These calculated values have been blurred a little, so none is exact.

Applied to diffusion of interstitial cobalt in ordered ferroelectric Hf0.5Zr0.5O2 (neutral charge state, unpaired electrons: 1), approximate DFT-HSE06 gives the migration energy (E_m) parallel to [1 0 0] as 1.98 eV.
Question: For V(Ta)-mediated Ti(Ta) diffusion in bcc Ta, what is the migration energy (E_m) for three-dimensional transport in approximate DFT-r2SCAN? Answer: about 0.81 eV.
The approximate DFT-r2SCAN prediction for the energy barrier for migration within the (0 0 1) plane of N migration by the interstitial mechanism in TiO2 (I41/amd, anatase, charge -1) is 1.98 eV.
Property: migration energy (E_m) parallel to [0 0 1]; system: diffusion of interstitial manganese in rutile GeO2 (1+ charge state, unpaired electrons: 4) (remark: At the lowest form or the saddle a carrier is only weakly bound, and spreads over much of the supercell); approximate DFT-HSE06 value: 0.8 eV.
Approximate DFT-r2SCAN | diffusion of interstitial boron in GaSb (1+ charge state) | migration energy (E_m) for three-dimensional transport | 1.12 eV
Density functional theory with approximate DFT-HSE06 puts the migration energy (E_m) for three-dimensional transport for Ni migration by the interstitial mechanism in Ge (Fd-3m, diamond-cubic, charge 0) at 0.04 eV.
For Sn migration by the interstitial mechanism in LaAlO3 (R-3c, rhombohedral, charge +4) (remark: In r2SCAN a form with the displaced host atom further from the guest, or the host further rearranged, lies up to 0.5 eV below the lowest compact form), the migration energy (E_m) for three-dimensional transport expected from approximate DFT-r2SCAN is 2.77 eV.
In the case of diffusion of interstitial nitrogen in ZnTe (neutral charge state, unpaired electrons: 1) (remark: The search reached its limit of time before it had tried every likely hop, so a lower path is likelier than usual), the migration energy (E_m) for three-dimensional transport from approximate DFT-r2SCAN is 0.6 eV.
Note on diffusion of interstitial zirconium in MgO (4+ charge state) (remark: 1 of the search's elastic bands or relaxations gave no result, which could hide a lower path; r2SCAN's barrier changed by -0.43 eV from the smaller supercell to the larger, so it may not be converged in the cell's size): migration energy (E_m) for three-dimensional transport with approximate DFT-HSE06 is 3.7 eV.
With exchange and correlation described by approximate DFT-r2SCAN, the migration energy (E_m) for three-dimensional transport for F migration by the interstitial mechanism in In2O3 (Ia-3, bixbyite, charge -1) is 1.61 eV.
The migration energy (E_m) for three-dimensional transport obtained with approximate DFT-HSE06 for diffusion of interstitial boron in fluorite-type CaF2 (3+ charge state) (remark: 1 of the search's elastic bands or relaxations gave no result, which could hide a lower path) is about 0.93 eV.
The migration energy (E_m) for three-dimensional transport that approximate DFT-r2SCAN assigns to diffusion of interstitial tin in corundum Al2O3 (neutral charge state) (remark: In r2SCAN a form with the displaced host atom further from the guest, or the host further rearranged, lies up to 0.4 eV below the lowest compact form) is about 2.3 eV.
